ML estimates for real and hypothetical materials.

## BiGd9O15 in No. 2, (2 -1 0) slab
ML-r²SCAN results
specific surface energy: 0.85 J m-2